ML estimates for possibly hypothetical materials (not first-principles results).

| Formula | Symmetry | System | Method | Remark | Result |
|---|---|---|---|---|---|
| FeAg4BiSbRu | Fm-3m | neutral Bi vacancy, Bi-rich | ML-r2SCAN | - | ΔM_tot 0.04 μB |
| Sr-Mg-Bi compound SrMg5Bi4 | P-3m1 | - | ML-r²SCAN+rVV10 | - | F_vib(50 K) 23.3 meV/atom |
| niobium zinc rhodium oxide Nb2ZnRhO6 | P2_1/c | - | ML-r2SCAN | - | DOS-weighted average phonon frequency ωav 344 cm-1 |
| BBa2FN2 | Pnma | B antisite on the N site, at the chemical potential limit most favorable to the defect | ML-r²SCAN with HSE06 band edges | further charges may be stable | formation energy E_f of the defect with charge -1 for a Fermi level at the top of the valence band 4.89 eV |
| hexagonal Sc5Si3(0001)/orthorhombic ScAlN2(010) [wurtzite (10-10)] interface | - | - | ML-r²SCAN+rVV10 | - | shortest nearest-neighbor distance across the interface 2.08 Å |
| Cl3Hg2O2STa | P-1 | - | ML-r²SCAN+rVV10 shifted to the HSE06 gap | - | long-wavelength limit of the optical refractive index n∞ 2.17 |
| Tb-Al-Cu-Ag compound Tb2Al2CuAg | Pmmm | - | ML-r2SCAN | - | interband part of Im ε(ω) at a photon energy of 3 eV 9.0 |
| Al3B6NPd2Sc6 | P-62m | - | ML-r2SCAN | - | ρ 4.65 g/cm3 |
| calcium zinc telluride Ca3ZnTe4 | P-43m | - | ML-r²SCAN+rVV10 | - | maximum ωLO(Γ) 233 cm-1 |
| cadmium bismuth chloride Cd2BiCl | Pna2_1 | - | ML-HSE06 | - | estimated Eg (direct) 0.89 eV |
| calcium palladium fluoride CaPdF4 | I4/mcm | (112) face | ML-r2SCAN | - | estimated electronic band gap of the surface 0.63 eV |
| Y-Co compound Y2Co3 | Cmce | - | ML-r2SCAN | - | maximum spin moment within an atomic sphere 1.68 μB |